We used a machine-learned model to estimate what the named method would give for every value below; these are not calculations or measurements. Some random noise has been added.

Question: For In on Si's site next to interstitial Ru in zinc-blende SiGe (F-43m, an ordered alloy), what is the binding energy of the complex (energy released on pairing) for neutral defects in ML-predicted HSE06? Answer: 1.64 eV.
The ML-predicted HSE06 result for the complex binding energy for neutral pair from neutral constituents (positive if bound) of a Li–S defect pair (Li<sub>i</sub>–S<sub>i</sub>) in diamond-cubic Ge (Fd-3m, cubic) is 0.63 eV.
In this work, the pair binding energy (> 0 is attractive) for neutral defects for the Sn_Si–Co_Si pair in Si-I at the ML-predicted HSE06 level is 0.2 eV.
Here the binding energy (positive if they attract) (between neutral defects) for Ba_Ge–Naᵢ in Ge is given by ML-predicted HSE06 as 1.75 eV.
Applied to a vacancy whose nearest neighbours include one Si and one Ga in diamond-cubic germanium, ML-predicted HSE06 gives the overall cluster binding energy (all species neutral, positive when more stable than the fully separated parts) as 0.0 eV.
In ML-predicted HSE06, the trapping energy (energy released when the neutral cluster binds one more neutral interstitial) associated with a dopant-vacancy complex of composition Se4V in Si after capturing the niobium interstitial is about 0.75 eV.
For the binding energy (neutral pair from neutral constituents, positive if bound) for Ptᵢ-Ptᵢ in zinc blende SiGe (F-43m, No. 216, alloy in an ordered configuration), the ML-predicted HSE06 value is 1.0 eV.
ML-predicted HSE06 puts the binding energy E_b for neutral defects (isolated defects minus complex) for a defect pair of W at an interstitial site and Pt at an interstitial site in diamond cubic silicon (Fd-3m) at about 1.26 eV.
If you need the binding energy (positive if they attract) (between neutral defects) for the complex formed by Au in an interstitial position and Ni in an interstitial position in Si-I, ML-predicted HSE06 gives about 1.02 eV.
At the ML-predicted HSE06 level, the binding energy of the complex (positive if bound) for neutral pair from neutral constituents for interstitial Cl next to interstitial Hf in diamond-cubic Ge (Fd-3m) is about 0.7 eV.
Our ML-predicted HSE06 estimate of the sequential binding energy (energy with which the preformed neutral cluster holds one further neutral interstitial) for a complex of one vacancy and one Zn on adjoining lattice sites in diamond-cubic germanium after capturing an interstitial zinc atom is about 4.1 eV.
The ML-predicted HSE06 value of the binding energy of the added interstitial for the sulfur interstitial attached to the dopant-decorated vacancy Sn4V in diamond-cubic Ge (Fd-3m) (remark: all defects neutral) is 2.28 eV.
With exchange and correlation described by ML-predicted HSE06, the pairing energy (neutral pair from neutral constituents, > 0 is attractive) for substitutional Al on the Ge site adjacent to a Ta interstitial in zincblende Si$_{0.5}$Ge$_{0.5}$ (chemically ordered alloy) is 1.4 eV.
Evaluating the interstitial-to-cluster binding energy for the Ru_i defect trapped by the vacancy-dopant cluster In3V in diamond-cubic Ge (Fd-3m) (remark: all defects neutral) with ML-predicted HSE06 gives 1.8 eV.
The ML-predicted HSE06 data give the pair binding energy (neutral pair from neutral constituents, positive if bound) for the Ni_{i}–Br_{Si} pair in silicon-I as 0.96 eV.
[ML-predicted HSE06] The complex binding energy (positive if bound) for neutral defects for C in an interstitial position paired with a Bi atom occupying a Ge lattice site (C(i)–Bi(Ge)) in zinc blende Si0.5Ge0.5 (an ordered alloy) is 0.7 eV.
The binding energy (positive = bound) for neutral defects obtained with ML-predicted HSE06 for La on Ge's site next to interstitial Mn in zinc-blende SiGe (F-43m, an ordered alloy) is 2.3 eV.
